Machine-learning estimates, not calculations

| Crystal | Symmetry | Case | Functional | Result |
|---|---|---|---|---|
| α-Al2O3 | - | Ga substituting for Al and Fe on the Al sublattice side by side | estimated HSE06 | binding energy, neutral complex from neutral partners 0 eV |
| HfZrO4 | Pc | Cu_Hf substitution paired with a Lu atom occupying a Zr site, an ordered alloy | surrogate HSE06 | pair binding energy at total charge -4 -0.26 eV |
| wurtzite AlN | - | single N vacancy paired with the P-on-N substitution at nearest-neighbour distance | ML-predicted HSE06 | binding energy (positive if they attract) (P_N(0) + v_N(+2) → P_N–v_N(+2)) 0.45 eV |
| wurtzite GaN | P63mc | Zn-on-Ga substitution directly beside Y substituting for Ga | ML-estimated HSE06 | binding energy (positive if they attract) (Fermi level at mid-gap) 0.05 eV |
| zinc-blende GaSb | F-43m | F on Sb's site next to Te on Sb's site | ML-HSE06 | E_B (neutral) 0.68 eV |
| germanium | - | In on Ge's site next to interstitial Be | ML-predicted HSE06 | energy released by the reaction In_Ge(-1) + Be_i(+2) → In_Ge–Be_i(+1) 0.86 eV |
| 3C-SiC | - | B in place of one C atom next to a Sc atom occupying a Si site | surrogate HSE06 | pair binding energy at total charge -1 0.67 eV |
| monoclinic HfO2 | - | N_i-Na_i pair | ML-predicted HSE06 | energy lowering upon pairing, N_i(-1) + Na_i(+1) → N_i–Na_i(0) 0.59 eV |